Within ML-r2SCAN with HSE06's shift, a-Hf0.64Si0.15Zr0.11Ta0.1Ox (remark: a learned potential made the glass; this method failed a lab check) is found to have an estimated Tauc optical gap of 5.19 eV.
Within ML-r2SCAN with HSE06's shift, a-Hf–Ge–S (21 at.% Hf, 19 at.% Ge and 60 at.% S) (remark: a learned potential made the glass; this method failed a lab check) is found to have an estimated Tauc optical gap of 2.18 eV.
amorphous Mo49Al38Ni13 oxide was studied in ML-r2SCAN with HSE06's shift (remark: a learned potential made the glass; this method failed a lab check), where its estimated Tauc optical gap equals 4.06 eV.
Within ML-r2SCAN with HSE06's shift, amorphous Hf50La34Al16 oxynitride with 11% N (remark: a learned potential made the glass; this method failed a lab check) is found to have an estimated Tauc optical gap of 4.29 eV.
Within ML-r2SCAN with HSE06's shift, a-TaMgOx (Ta:Mg = 77:23) (remark: a learned potential made the glass; this method failed a lab check) is found to have an estimated Tauc optical gap of 4.76 eV.
a-Y0.54Hf0.26Zr0.16Ge0.04Ox was studied in ML-r2SCAN with HSE06's shift (remark: a learned potential made the glass; this method failed a lab check), where its estimated Tauc optical gap equals 5.34 eV.
a-Hf0.71Al0.23Ta0.06Ox was studied in ML-r2SCAN with HSE06's shift (remark: a learned potential made the glass; this method failed a lab check), where its estimated Tauc optical gap equals 5.27 eV.
a-W0.56Ge0.44Ox was studied in ML-r2SCAN with HSE06's shift (remark: a learned potential made the glass; this method failed a lab check), where its estimated Tauc optical gap equals 4.28 eV.